According to ML-r²SCAN+rVV10, Sr(001)/B2O3(01−11) (remark: this method failed a lab check) has a work of separation of 0.6 J/m². At the ML-r2SCAN level, Mg3 Rh4 Sn1 [No. 166] shows a plasma frequency of 5.4 eV. At the ML-r²SCAN+rVV10 level, glassy Si0.51Ti0.49O0.8N0.8 (remark: a learned potential made the glass) shows a density of 3.4 g/cm³. According to ML-r²SCAN with HSE06 band edges, ScCu2Ga on GaN(10-10) (remark: this method failed a lab check) has an electron barrier of 0.8 eV. At the ML-r²SCAN+rVV10 level, B4 Ca1 H12 Ra1 [No. 2] shows a hole mass of 2.3 m_e. At the ML-r2SCAN level, P2 Rh1 S3 Y6 [No. 166] shows an energy of formation of -1.9 eV per atom. According to ML-r2SCAN, a neutral Te vacancy in Tl4CdTe3 [I4/mcm] (Te-rich) has a defect formation energy of 1.8 eV. According to ML-r²SCAN+rVV10 with HSE06 band edges, the Os(0001)/1L-arsenene contact (remark: this method failed a lab check) has an electron barrier of 0.9 eV. At the ML-r²SCAN+rVV10 level, NiAl(110)/V-terminated SrVO3(001) (remark: this method failed a lab check) shows a work of separation of 1.6 J/m². At the ML-HSE06 level, Ir2 Ni1 [No. 8] shows a predicted band gap of 0.0 eV. According to ML-r²SCAN+rVV10 with HSE06 band edges, C_P in Ba1 Mg2 P2 [No. 164] (in the growth that favours it most) (remark: further charges may be stable) has a formation energy with Fermi level in mid gap of 2.4 eV. At the ML-r2SCAN level, Ge1 Pt9 Sc2 [No. 123] (remark: without LO-TO splitting) shows a top optical phonon of 244 cm⁻¹. According to ML-r2SCAN, Mg6SiN2Se [C2/c] has a bulk modulus of 78 GPa. According to ML-r²SCAN+rVV10, Ag(111)/rutile-type SiO2(100) (remark: this method failed a lab check) has a work of separation of 0.4 J/m². According to ML-r2SCAN, a dilute S impurity in fcc Cu has a heat of solution from its element of 0.7 eV. At the ML-r2SCAN level, La2 O5 Sn1 [No. 56] (at 300 K) shows an isotopically pure lattice thermal conductivity of 4 W/(m K). At the ML-r²SCAN+rVV10 with HSE06 band edges level, the WSi2(110)/1L-SnSe2 contact (remark: this method failed a lab check) shows an electron barrier of 0.1 eV. At the ML-r²SCAN with HSE06 band edges level, the Ti2Pd/Ge(111) contact (remark: this method failed a lab check) shows an electron barrier of 0.5 eV. According to ML-r²SCAN+rVV10, Hf1 In2 O5 [No. 62] has an energy of formation of -2.5 eV per atom. According to ML-r2SCAN, the (110) surface of HfZn3 [Pm-3m] has a work function of 4.1 eV. According to an ML model of a learned potential, amorphous Si46Mg39Y15 oxynitride with 21% N has a density of 3.2 g/cm³. According to ML-r2SCAN, the As1 La1 Se1(112) surface [No. 62] has a surface energy of 0.7 J/m². According to ML-r²SCAN+rVV10 with HSE06 band edges, a PaN(111) contact on CaMnO3(001) (remark: this method failed a lab check) has an electron barrier of -0.1 eV. At the ML-r²SCAN+rVV10 level, Co(0001)/MoC(10−10) (remark: this method failed a lab check) shows a work of separation of 4.8 J/m².